Estimates for ideal, clean interfaces

crystal  method  remark  work of separation per unit area [J m-2]
Si2N2O (110) (Cmc21) deposited on MgO2H2 (0001) (P-3m1)  ML-estimated r2SCAN+rVV10  -  1.9
Ca (110) (Fm-3m) deposited on Ga3PO7 (11-20) (R3m)  ML-estimated r2SCAN+rVV10  this method failed a lab check: work of separation  3.4
Cu (110) (Fm-3m) deposited on HfC (100) (Fm-3m)  ML-estimated r2SCAN+rVV10  -  2.4
PtSn (10-10) (P63/mmc) deposited on CaMg2As2 (10-11) (P-3m1)  ML-estimated r2SCAN+rVV10  this method failed a lab check: work of separation  1